Machine-learning estimates, not calculations

Formula  Space group  Case  Theory  Remark  Result
α-Al₂O₃  R3̄c  La dopant on an Al site next to a Te dopant on an O site (La_Al–Te_O)  surrogate HSE06  shallow levels aren't counted  charge-state transition level (+/0) referenced to the VBM 2.48 eV
HfO₂  Pca2₁  Si dopant on a Hf site next to an interstitial Li atom (Si_Hf–Liᵢ)  ML-predicted HSE06  shallow levels aren't counted  charge-state transition level (2+/+) referenced to the VBM 0.69 eV
β-Ga2O3  C2/m  Sr on Ga's site next to interstitial Co  estimated HSE06  -  association energy (positive if bound) for (Sr_Ga–Coᵢ)• formed from Sr_Ga′ + Coᵢ•• 0.92 eV
4H-SiC  -  Mg dopant on a Si site next to a vanadium dopant on a C site  ML-HSE06  shallow levels aren't counted  charge-state transition level (−/2−) referenced to the VBM 3.09 eV
sinoite (Si₂N₂O)  -  K dopant on a Si site next to a P dopant on a Si site (K_Si–P_Si)  ML-HSE06  -  association energy (positive if bound) for Fermi energy at the valence band edge 0.28 eV
tetragonal SrTiO3  I4/mcm  Be on Sr's site next to C on Sr's site  ML-predicted HSE06  -  association energy (positive if bound) for (Be_Sr–C_Sr)′′ formed from Be_Sr× + C_Sr′′ 0.36 eV
rutile SnO2  P42/mnm  Zr on Sn's site next to a vacancy of Sn  ML-HSE06  -  association energy (positive if bound) for Fermi energy at the valence band edge 1.81 eV
zinc blende Si₀.₅Ge₀.₅  -  Cd dopant on a Si site next to a Sn dopant on a Ge site (Cd_Si–Sn_Ge), long-range-ordered alloy  surrogate HSE06  shallow levels aren't counted  charge-state transition level (−/2−) referenced to the VBM 0.68 eV
ceria (CeO₂)  -  interstitial Cu atom next to an interstitial H atom (Cuᵢ–Hᵢ)  estimated HSE06  -  association energy (positive if bound) for (Cuᵢ–Hᵢ)••• formed from Cuᵢ•• + Hᵢ• 0.03 eV
zinc-blende GaSb  F-43m  Cl on Sb's site next to a vacancy of Sb  ML-HSE06  -  association energy (positive if bound) for (Cl_Sb–V_Sb)× formed from Cl_Sb• + V_Sb′ 0.85 eV
h-BN  P63/mmc  O on N's site next to interstitial Na  ML-estimated HSE06  -  association energy (positive if bound) for (O_N–Naᵢ)′ formed from O_N× + Naᵢ′ 1.82 eV
diamond cubic Si  Fd-3m  As on Si's site next to B on Si's site  ML-HSE06  -  association energy (positive if bound) for neutral defects 1.51 eV
rutile (TiO₂)  -  B dopant on a Ti site next to a Si dopant on an O site (B_Ti–Si_O)  estimated HSE06  shallow levels aren't counted  charge-state transition level (−/2−) referenced to the VBM 2.98 eV
C  Fd-3m  Hf migration by the vacancy mechanism, diamond-cubic, on C's site, paired with a vacancy of C, charge +1  ML-r2SCAN  -  migration barrier 9.46 eV
WS2  P63/mmc  vanadium migration by the interstitial mechanism, bulk 2H, charge +3  estimated HSE06  -  migration barrier 1.42 eV
α-quartz SiO₂  P3₂21  interstitial H atom next to an interstitial Li atom (Hᵢ–Liᵢ)  ML-predicted HSE06  -  association energy (positive if bound) for Fermi energy at the conduction band edge -0.13 eV
wurtzite ZnO  -  Li dopant on a Zn site next to the Zn self-interstitial (Li_Zn–Znᵢ)  ML-predicted HSE06  -  association energy (positive if bound) for neutral defects 4.71 eV
wurtzite GaN  -  Lu dopant on a Ga site next to an interstitial Mn atom (Lu_Ga–Mnᵢ)  estimated HSE06  -  association energy (positive if bound) for (Lu_Ga–Mnᵢ)••• formed from Lu_Ga× + Mnᵢ••• 0.23 eV
zinc blende GaAs  F4̄3m  Sn dopant on a Ga site next to an interstitial Li atom (Sn_Ga–Liᵢ)  ML-HSE06  shallow levels aren't counted  charge-state transition level (2+/0) referenced to the VBM 1.21 eV
ordered Hf₀.₅Zr₀.₅O₂  Pc  interstitial F atom next to an interstitial Fe atom (Fᵢ–Feᵢ), long-range-ordered alloy  ML-estimated HSE06  shallow levels aren't counted  charge-state transition level (0/−) referenced to the VBM 3.78 eV
2H-MoS₂  P6₃/mmc  Ta dopant on a Mo site next to a Ti dopant on a Mo site (Ta_Mo–Ti_Mo)  ML-HSE06  -  association energy (positive if bound) for (Ta_Mo–Ti_Mo)′′′ formed from Ta_Mo′ + Ti_Mo′′ -1.01 eV
hexagonal La₂O₃  P3̄m1  C dopant on an O site next to a S dopant on an O site (C_O–S_O)  surrogate HSE06  -  association energy (positive if bound) for Fermi energy at mid-gap 1.15 eV
bixbyite In₂O₃  -  Be dopant on an In site next to an interstitial K atom (Be_In–Kᵢ)  ML-estimated HSE06  shallow levels aren't counted  charge-state transition level (+/0) under the CBM 1.79 eV
MgO  Fm3̄m  interstitial Be atom next to an interstitial Cu atom (Beᵢ–Cuᵢ)  surrogate HSE06  -  association energy (positive if bound) for (Beᵢ–Cuᵢ)•••• formed from Beᵢ•• + Cuᵢ•• -1.27 eV
InP  F4̄3m  Ni hopping between interstitial positions, zinc-blende, q = 0  surrogate HSE06  -  migration barrier 0.71 eV
rutile GeO₂  P4₂/mnm  Ga dopant on a Ge site next to a Lu dopant on a Ge site (Ga_Ge–Lu_Ge)  ML-estimated HSE06  -  association energy (positive if bound) for neutral defects 0.77 eV
baddeleyite (ZrO₂)  -  Mg dopant on a Zr site next to an interstitial Li atom (Mg_Zr–Liᵢ)  ML-HSE06  shallow levels aren't counted  charge-state transition level (+/−) referenced to the VBM 1.08 eV
ZnGaInO₄  P2/m  Al dopant on an In site next to a La dopant on a Ga site (Al_In–La_Ga), long-range-ordered alloy  ML-estimated HSE06  -  association energy (positive if bound) for Fermi energy at mid-gap 0.26 eV
zinc blende GaP  -  interstitial Cl atom next to an interstitial F atom (Clᵢ–Fᵢ)  ML-estimated HSE06  shallow levels aren't counted  charge-state transition level (2+/0) under the CBM 2.18 eV
hafnon (HfSiO₄)  -  Al dopant on a Hf site next to an interstitial F atom (Al_Hf–Fᵢ)  estimated HSE06  shallow levels aren't counted  charge-state transition level (0/−) under the CBM 5.41 eV
AlAs  F4̄3m  Co hopping between interstitial positions, zinc-blende, q = +1  ML-r2SCAN  -  migration barrier 0.59 eV
CaF₂  Fm3̄m  Al dopant on a Ca site next to an Y dopant on a Ca site (Al_Ca–Y_Ca)  ML-estimated HSE06  -  association energy (positive if bound) for (Al_Ca–Y_Ca)•• formed from Al_Ca• + Y_Ca• -0.12 eV